crystal & space group & case & functional & remark & result \\
\hline
non-crystalline Sb0.43Te0.09S0.48 & - & - & ML-r2SCAN+rVV10 & a learned potential made the glass & formation energy -0.15 eV per atom \\
Cr2AlC & P63/mmc & (10-10) surface & ML-RPBE & - & DFT-RPBE adsorption energy E_ads of H -0.19 eV \\
Rb2CdP2Se6 & P21/c & interstitial N, in the growth that favours it most & ML-r2SCAN with HSE06 band edges & further charges may be stable & formation energy with the Fermi level at midgap 3.07 eV \\
Al3Co deposited on amorphous ZrO2 & - & - & ML-r²SCAN & a learned potential made the glass & ideal work of separation with unrelaxed surfaces 1.88 J/m^2 \\
Ba2LuRhSe5 & #36 & - & ML-r2SCAN+rVV10 & - & estimated Eg 0.46 eV \\
Zr8Ta3NbIr9Pt3 & #6 & (010) surface plane & ML-GGA-PBEsol & - & γ_surf 2.26 J/m^2 \\
RhIn on CdTe(001) & - & - & ML-r²SCAN & - & interfacial energy γ 0.72 J/m^2 \\
Ba3BiAl & P-1 & - & ML-r²SCAN & - & Drude plasma energy ħΩ_p 1.06 eV \\
Cd0.625Mg0.375Te/MgSe0.125Te0.875 on In0.4375Al0.5625Sb(001) & - & - & ML-HSE06 + SOC & this method failed a lab check & valence-band offset (Cd0.625Mg0.375Te minus MgSe0.125Te0.875) 0.54 eV \\
non-crystalline La0.5Y0.29Ge0.21O1.605 & - & - & ML-r2SCAN+rVV10 & a learned potential made the glass & E-modulus 87 GPa \\
Sr6Sn2AsP & #14 & As vacancy (VAs) & ML-r2SCAN+rVV10 with HSE06 band edges & further charges may be stable & donor level (0/+) above Ev 0.99 eV \\
ScSb(100) [Fm-3m]/CuBSe2(101) [I-42d] contact & - & - & ML-r2SCAN+rVV10 with HSE06 band edges & this method failed a lab check & electron Schottky barrier 1.60 eV \\